Estimated by a model fitted to DFT

Zr2N2S(0001)/PbS(111) interface by ML-estimated r²SCAN+rVV10 -> work of separation W_sep 0.4 J/m²
TiRu(110)/WTe2(001) interface by ML-estimated r²SCAN+rVV10 -> work of separation W_sep 1.8 J/m²
TiRe(100)/PrBr3(11-20) interface by ML-estimated r²SCAN+rVV10 (remark: this method failed a lab check: work of separation) -> work of separation W_sep 0.9 J/m²
Al(100)/RbErO2(0001) interface by ML-estimated r²SCAN+rVV10 (remark: this method failed a lab check: work of separation) -> work of separation W_sep 0.3 J/m²
AlO2H(100)/PbS(100) interface by ML-estimated r²SCAN+rVV10 -> work of separation W_sep 0.4 J/m²
VTc(110)/CuInSe2(110) interface by ML-estimated r²SCAN+rVV10 (remark: this method failed a lab check: work of separation) -> work of separation W_sep 2.3 J/m²
Y4C5(010)/Ni2Si(001) interface by ML-estimated r²SCAN+rVV10 -> work of separation W_sep 3.3 J/m²
TiRe(111)/NiSi2(111) interface by ML-estimated r²SCAN+rVV10 -> work of separation W_sep 4.6 J/m²
AgI(110)/ZnAl2O4(110) interface by ML-estimated r²SCAN+rVV10 -> work of separation W_sep 0.5 J/m²
Pm-3m Ti3AlC(100) on Cmcm ScGe(001) by ML-estimated r²SCAN+rVV10 -> work of separation W_sep 2.8 J/m²
TaRu(110)/OsAl2(110) interface by ML-estimated r²SCAN+rVV10 (remark: this method failed a lab check: work of separation) -> work of separation W_sep 4.5 J/m²
In(101)/GdNbO4(010) interface by ML-estimated r²SCAN+rVV10 (remark: this method failed a lab check: work of separation) -> work of separation W_sep 0.4 J/m²
LaCu2(10-11)/NdTe(100) interface by ML-estimated r²SCAN+rVV10 -> work of separation W_sep 1.3 J/m²
Hf2Te(001)/BeSe(110) interface by ML-estimated r²SCAN+rVV10 (remark: this method failed a lab check: work of separation) -> work of separation W_sep 0.5 J/m²
MgAg(110)/Zr2Ni(211) interface by ML-estimated r²SCAN+rVV10 -> work of separation W_sep 2.6 J/m²
WB(112)/Mo2N(001) interface by ML-estimated r²SCAN+rVV10 -> work of separation W_sep 4.2 J/m²
PdCoO2(0001)/SiO2(100) (I-42d) interface by ML-estimated r²SCAN+rVV10 (remark: this method failed a lab check: work of separation) -> work of separation W_sep 2.6 J/m²
Pt(100)/TaAs(103) interface by ML-estimated r²SCAN+rVV10 -> work of separation W_sep 3.6 J/m²
Na(111)/Co2Si(001) interface by ML-estimated r²SCAN+rVV10 -> work of separation W_sep 1.5 J/m²
Im-3m Ta(110) on P63/mmc Ru(0001) by ML-estimated r²SCAN+rVV10 -> work of separation W_sep 5.7 J/m²
Ta(100)/Nb21S8(100) interface by ML-estimated r²SCAN+rVV10 -> work of separation W_sep 4.4 J/m²
CaO(100)/NaI(100) interface by ML-estimated r²SCAN+rVV10 -> work of separation W_sep 0.3 J/m²
P42/mnm RuO2(101) on Cmmm Ta5B6(010) by ML-estimated r²SCAN+rVV10 -> work of separation W_sep 3.7 J/m²
Sn(100)/SrF2(110) interface by ML-estimated r²SCAN+rVV10 (remark: this method failed a lab check: work of separation) -> work of separation W_sep 0.3 J/m²
V3B4(110)/SrSe(100) interface by ML-estimated r²SCAN+rVV10 (remark: this method failed a lab check: work of separation) -> work of separation W_sep 1 J/m²
P63/mmc Ti2AlC(0001) on F-43m InP(111)B by ML-estimated r²SCAN+rVV10 (remark: this method failed a lab check: work of separation) -> work of separation W_sep 3.8 J/m²
BaO(100)/Ca2PI(10-14) interface by ML-estimated r²SCAN+rVV10 -> work of separation W_sep 0.6 J/m²
YZn(110)/ZnTiO3(0001) interface by ML-estimated r²SCAN+rVV10 (remark: this method failed a lab check: work of separation) -> work of separation W_sep 2.5 J/m²
TaB2(0001)/ZnGa2O4(111) interface by ML-estimated r²SCAN+rVV10 (remark: this method failed a lab check: work of separation) -> work of separation W_sep 3.7 J/m²
LaZn(110)/FePd(101) interface by ML-estimated r²SCAN+rVV10 -> work of separation W_sep 2.8 J/m²
CaO(100)/Al5C3N(0001) interface by ML-estimated r²SCAN+rVV10 -> work of separation W_sep 0.8 J/m²
Ru(0001)/Al2TiO5(010) interface by ML-estimated r²SCAN+rVV10 (remark: this method failed a lab check: work of separation) -> work of separation W_sep 1.3 J/m²